This document contains no calculations or measurements, only machine-learned estimates of what each named method would give. Some random noise has been added.

Checked the ML-DFT-HSE06 total neutral-cluster binding energy for a vacant site bordered by one As and three Zn in substitutional positions in diamond-cubic germanium (Fd-3m, cubic) and got about 4.32 eV.
Q: What is the ML-DFT-r2SCAN minimum segregation energy (interface minus semiconductor interior, at the most favourable site) for a single Cr interstitial at the interface of LaPd3 on Si (100) (remark: an idealized interface)? A: about -1.5 eV.
Note that the ML-DFT-r2SCAN segregation energy per dopant atom for a substitutional Se atom at the Si (100) face beneath a layer of Li (remark: an idealized interface) is -4.5 eV.
For the Co_i defect at an interface site in the Au/SiGe (100) stack (remark: an idealized interface), the ML-DFT-r2SCAN interface segregation energy (referenced to the dopant inside the semiconductor, negative if the best interface site attracts it) is about -1.34 eV.
Applied to Mo (110)/V-terminated cubic perovskite-type SrVO3 (001) with 9.1 N atoms per square nanometre between film and substrate (remark: this method has passed no lab check, and failed one on pairs that react), ML-r2SCAN+rVV10 gives the relaxed interfacial work of separation as 1.46 J/m².
According to ML-DFT-HSE06, the E_bind (neutral pair from neutral constituents, > 0 is attractive) for a manganese interstitial complexed with iron incorporated on the hafnium sublattice in o-hafnium dioxide (Pca2_1, No. 29) equals about 7.1 eV.
For the best-site segregation energy (interface minus semiconductor interior) for a single Sn atom replacing Si at the interface of Si (110) with an overlayer of Hf (remark: an idealized interface), the ML-DFT-r2SCAN value is -0.34 eV.
In ML-DFT-r2SCAN, the dopant segregation energy (best interface site relative to the semiconductor interior, negative if the interface is preferred) associated with interstitial Li at the Ge (100) face beneath a layer of OsB2 (relaxed from COD 1510804) (remark: an idealized interface) is -1.0 eV.
At the ML-DFT-r2SCAN level, the dopant segregation energy (positive if the dopant prefers the semiconductor interior to every interface site) for Pd at an interstitial site in the interfacial region of Zr3Cu4Si2/Si (110) (remark: an idealized interface) is -2.1 eV.
